Estimated by a model fitted to DFT

film of orthorhombic Pd3S(001) on cubic HfMo2(110) by ML-predicted r2SCAN+rVV10 => ideal work of separation (W_sep) 4.7 J m⁻²
I4/mmm TiGa3(101) on P42/mnm MgF2(100) by ML-predicted r2SCAN+rVV10 (remark: this method failed a lab check: work of separation) => ideal work of separation (W_sep) 0.6 J m⁻²
film of rhombohedral PtTe(0001) on tetragonal AgInS2(110) by ML-predicted r2SCAN+rVV10 (remark: this method failed a lab check: work of separation) => ideal work of separation (W_sep) 0.4 J m⁻²
film of trigonal Pr2O3(0001) on cubic GaAs(111)B by ML-predicted r2SCAN+rVV10 => ideal work of separation (W_sep) 1.2 J m⁻²
film of cubic Cu(111) on rhombohedral Te4O9(0001) by ML-predicted r2SCAN+rVV10 (remark: this method failed a lab check: work of separation) => ideal work of separation (W_sep) 1 J m⁻²
film of monoclinic Ir4Si5(10-1) on cubic C(110) by ML-predicted r2SCAN+rVV10 (remark: this method failed a lab check: work of separation) => ideal work of separation (W_sep) 3.7 J m⁻²
Fm-3m Ir(110) on I-4 ZnGa2Se4(100) by ML-predicted r2SCAN+rVV10 (remark: this method failed a lab check: work of separation) => ideal work of separation (W_sep) 2.1 J m⁻²
Zn(0001)/ReB2(11−20) (rhenium diboride type) by ML-predicted r2SCAN+rVV10 (remark: this method has passed no lab check, and failed one on pairs that react) => separation work 2.8 J m⁻²